Estimates, from a fitted model

For each compound: ML-estimated polycrystalline bulk modulus [GPa]; ML-estimated θ_D [kelvins]; ML-estimated Young's modulus [gigapascals]; ML-estimated formation enthalpy [eV/atom]
NaEuFe4As4 (sodium europium iron arsenide) (space group P4/mmm, #123) = 56 261 86 -0.48
CuRh intermetallic = 191 359 188 0.03
Cs3CdSiBP4 = 23.2 181 31.1 -0.50
Li9GaSe6 (lithium gallium selenide) = 36.3 311 52 -1.32
LiInGa4O8 (lithium indium gallium oxide) (space group F-43m, #216) = 151 484 163 -2.19
GeCr0.4Ta1.6C = 224 359 258 -0.46
Cr7N3 (chromium nitride) = 262 657 354 -0.42
CsEuNi4As4 = 46.1 196 61 -0.60
Fe0.76Te0.24 (iron telluride) = 84 243 91 0.00
Nb0.03Ta0.97F0.99 (niobium tantalum fluoride) (space group Fm-3m, #225) = 126 248 124 -1.47
SnMo intermetallic = 139 340 198 -0.01
FeP3 (iron phosphide) = 144 659 297 -0.41
Ge0.89Cu1.9Ni0.1 = 128 321 117 -0.05
AlNaGe3O8 = 78 449 99 -2.31
ordered Hf0.5Zr0.5AlCu2 = 129 330 156 -0.39
YCo2Sn intermetallic = 115 340 144 -0.45